Calculated results with some random noise added

{"formula": "rhombohedral AlLaO3", "case": "Al monovacancy", "xc": "approximate DFT-HSE06", "remark": "the host may rearrange around v_Al(+2); the host may rearrange around v_Al(+1); a lower state of v_Al(+2) may be missing", "(2+/1+) double donor level above the valence band [eV]": 0.31}
{"formula": "monoclinic HfO2", "case": "Sn–Cu complex (Sn_Hf–Cu_i)", "xc": "approximate DFT-HSE06", "(2+/1+) double donor level above the valence band [eV]": 2.21}
{"formula": "InGaZnO4", "sg": "P2/m", "case": "vacancy of In next to a vacancy of O, an ordered alloy", "xc": "approximate DFT-HSE06", "binding energy Eb (EF at the CBM, isolated defects minus complex) [eV]": 1.74}
{"formula": "SnO", "sg": "P4/nmm", "case": "migration of the Ta interstitial, tetragonal, charge state +2, unpaired electrons: 1", "xc": "approximate DFT-r2SCAN", "remark": "r2SCAN's barrier changed by +0.33 eV from the smaller supercell to the larger, so it may not be converged in the cell's size; In r2SCAN a form with the displaced host atom further from the guest, or the host further rearranged, lies up to 0.5 eV below the lowest compact form", "migration energy in the (0 0 1) plane [eV]": 1.95}
{"formula": "alpha-Al2O3", "sg": "R-3c", "case": "Ga on Al's site next to N on O's site", "xc": "approximate DFT-HSE06", "(2+/1+) double donor level above the valence band [eV]": 0.89}
{"formula": "Ga2O3", "sg": "C2/m", "case": "vacancy-mediated N diffusion on the O sublattice, β-phase, charge state +1", "xc": "approximate DFT-r2SCAN", "E_mig along [0 1 0] [eV]": 1.85}
{"formula": "HfSiO4", "sg": "I41/amd", "case": "migration of the B interstitial, zircon-type, charge state +3", "xc": "approximate DFT-HSE06", "E_mig along [0 0 1] [eV]": 0.8}
{"formula": "4H-SiC", "sg": "P63mc", "case": "As on Si's site next to Ti on Si's site", "xc": "approximate DFT-HSE06", "(1+/0) donor level above the valence band [eV]": 2.27}
{"formula": "Co", "sg": "P63/mmc", "case": "B migration by the interstitial mechanism, hcp", "xc": "approximate DFT-r2SCAN", "migration energy in the (0 0 1) plane [eV]": 0.6}
{"formula": "hexagonal BN", "case": "B–B complex (B_N–B_N)", "xc": "approximate DFT-HSE06", "binding energy Eb (neutral defects, isolated defects minus complex) [eV]": 3.77}
{"formula": "alpha-CaF2", "case": "La–O complex (La_Ca–O_F)", "xc": "approximate DFT-HSE06", "binding energy Eb (neutral defects, isolated defects minus complex) [eV]": 5.88}
{"formula": "wurtzite ZnO", "sg": "P63mc", "case": "Mg on Zn's site next to N on O's site", "xc": "approximate DFT-HSE06", "binding energy Eb (Mg_Zn× + N_O′ ⇌ (Mg_Zn–N_O)′, isolated defects minus complex) [eV]": -0.5}
{"formula": "hexagonal GaN", "case": "S–N complex (S_N–N_i)", "xc": "approximate DFT-HSE06", "binding energy Eb (S_N• + N_i× ⇌ (S_N–N_i)•, isolated defects minus complex) [eV]": -1.07}
{"formula": "zinc-blende GaP", "sg": "F-43m", "case": "interstitial H", "xc": "approximate DFT-HSE06", "(1+/1-) transition level above the valence band [eV]": 2.05}
{"formula": "diamond cubic Si", "sg": "Fd-3m", "case": "Au–P complex (Au_Si–P_Si)", "xc": "approximate DFT-HSE06", "binding energy Eb (neutral defects, isolated defects minus complex) [eV]": 1.87}
{"formula": "ZnTe", "sg": "F-43m", "case": "migration of the O interstitial, zinc-blende, charge state -2", "xc": "approximate DFT-HSE06", "three-dimensional migration energy [eV]": 2.07}
{"formula": "cubic Y2O3", "sg": "Ia-3", "case": "Si–Si complex (Si_Y–Si_Y)", "xc": "approximate DFT-HSE06", "remark": "the host may rearrange around Si_Y–Si_Y(-2)", "binding energy Eb (Si_Y′ + Si_Y′ ⇌ (Si_Y–Si_Y)′′, isolated defects minus complex) [eV]": 0.83}
{"formula": "Si2N2O", "sg": "Cmc21", "case": "Al migration by the interstitial mechanism, orthorhombic, charge +3", "xc": "approximate DFT-r2SCAN", "E_mig along [0 0 1] [eV]": 0.84}
{"formula": "alpha-quartz SiO2", "sg": "P3221", "case": "Al–Ge complex (Al_Si–Ge_Si)", "xc": "approximate DFT-HSE06", "binding energy Eb (Al_Si′ + Ge_Si× ⇌ (Al_Si–Ge_Si)′, isolated defects minus complex) [eV]": -0.13}
{"formula": "hexagonal La2O3", "sg": "P-3m1", "case": "Al on La's site next to Ge on La's site", "xc": "approximate DFT-HSE06", "(1+/1-) transition level below the conduction band [eV]": 2.17}
{"formula": "monoclinic ZrO2", "sg": "P21/c", "case": "C–Ca complex (C_O–Ca_Zr)", "xc": "approximate DFT-HSE06", "remark": "the host may rearrange around C_O–Ca_Zr(+2); the host may rearrange around C_O–Ca_Zr(+1)", "(2+/1+) double donor level above the valence band [eV]": 3.57}
{"formula": "C", "sg": "Fd-3m", "case": "vacancy–vacancy complex (V_C–V_C)", "xc": "approximate DFT-HSE06", "binding energy Eb (V_C• + V_C• ⇌ (V_C–V_C)••, isolated defects minus complex) [eV]": 3.79}
{"formula": "wurtzite AlN", "sg": "P63mc", "case": "C–Sc complex (C_N–Sc_Al)", "xc": "approximate DFT-HSE06", "(3+/0) transition level above the valence band [eV]": 0.59}
{"formula": "GaAs", "sg": "F-43m", "case": "migration of the Na interstitial, zinc-blende, charge state +1", "xc": "approximate DFT-HSE06", "three-dimensional migration energy [eV]": 0.98}
{"formula": "CuAu-type In0.5Ga0.5As", "case": "Be–H complex (Be_Ga–H_i), an ordered alloy", "xc": "approximate DFT-HSE06", "binding energy Eb (EF at the CBM, isolated defects minus complex) [eV]": 0.67}
{"formula": "ordered Hf0.5Zr0.5O2", "sg": "Pc", "case": "Al–Al complex (Al_Zr–Al_Zr), an ordered alloy", "xc": "approximate DFT-HSE06", "remark": "the host may rearrange around Al_Zr–Al_Zr(0)", "(0/2-) transition level above the valence band [eV]": 1.92}
{"formula": "β-Si3N4", "case": "Mg–Ti complex (Mg_Si–Ti_Si)", "xc": "approximate DFT-HSE06", "binding energy Eb (Mg_Si′′ + Ti_Si× ⇌ (Mg_Si–Ti_Si)′′, isolated defects minus complex) [eV]": 0.37}
{"formula": "Ge-I", "case": "In–Li complex (In_Ge–Li_i)", "xc": "approximate DFT-HSE06", "binding energy Eb (In_Ge′ + Li_i• ⇌ (In_Ge–Li_i)×, isolated defects minus complex) [eV]": 0.43}
{"formula": "CdTe", "sg": "F-43m", "case": "migration of the F interstitial, zinc-blende, charge state -1", "xc": "approximate DFT-r2SCAN", "three-dimensional migration energy [eV]": 1.15}
{"formula": "ZrSiO4", "sg": "I41/amd", "case": "P-for-Si substitution", "xc": "approximate DFT-HSE06", "remark": "some electrons of P_Si(-3) may be the host's own", "(1-/3-) transition level below the conduction band [eV]": 0.83}
{"formula": "rutile GeO2", "sg": "P42/mnm", "case": "Al on Ge's site next to As on Ge's site", "xc": "approximate DFT-HSE06", "remark": "at or just beyond a band edge in HSE06", "(0/2-) transition level above the valence band [eV]": 4.27}
{"formula": "bixbyite In2O3", "case": "Ge–Ti complex (Ge_In–Ti_In)", "xc": "approximate DFT-HSE06", "binding energy Eb (neutral defects, isolated defects minus complex) [eV]": -0.17}